However they are worded, all statements below give machine-learned estimates of the named method's results, not calculations or measurements. Some random noise has been added.

Our ML-predicted r²SCAN estimate of the dopant segregation energy (best interface site relative to the semiconductor interior, negative if the interface is preferred) for N at a site normally held by Si at the ScRu/Si(111) interface (remark: an idealized interface) is -3.01 eV.
If ML-predicted r²SCAN is used for interstitial Li at the interface between RhGe and Si(001) (remark: an idealized interface), the resulting interfacial segregation energy is -0.71 eV.
The best-site segregation energy (interface minus semiconductor interior) for an interface between SrSi (relaxed from COD 1538529) and SiGe(110) containing a substitutional Te atom (remark: an idealized interface), according to ML-predicted r²SCAN, is -2.5 eV.
We consider interstitial Zr placed at the RhGa (relaxed from COD 1540930)-on-Si(111) interface (remark: an idealized interface), for which the ML-predicted r²SCAN energy of segregation (dopant at the optimal interface site minus dopant in the semiconductor) is -3.3 eV.
The short answer is that the ML-predicted r²SCAN segregation energy (minimum dopant energy over interface sites minus its energy within the semiconductor) for Mg occupying one Si site placed at the VGe2 (CrSi2 type)-on-Si(111) interface (remark: an idealized interface) is about -2.9 eV.
In ML-predicted r²SCAN, the segregation energy per atom (most stable interface position minus a position inside the semiconductor) associated with N at a site normally held by Ge located at the Ge(111)/Er5Si3 (Mn5Si3 type) boundary (remark: an idealized interface) is about -4.24 eV.
Method: ML-predicted r²SCAN; property: interfacial segregation energy; structure: the Ag3Sb/Si(111) interface with a single In atom replacing Si (remark: an idealized interface); value: about -1.2 eV.
Applied to an interstitial Au atom sitting between the PdSn4 film and the Si(110) surface (remark: an idealized interface), ML-predicted r²SCAN gives the best-site segregation energy (interface minus semiconductor interior) as -2.8 eV.
ML-predicted r²SCAN | a substitutional B atom at the interface of Si(001) with an overlayer of CaGe (CrB type) (remark: an idealized interface) | interface segregation energy | -0.5 eV
